| Compound | Method | Electron barrier [eV] |
|---|---|---|
| Rh(001) on MgAl2O4(001) (spinel structure) | ML-r²SCAN+rVV10 with HSE06 band edges | 3.6 |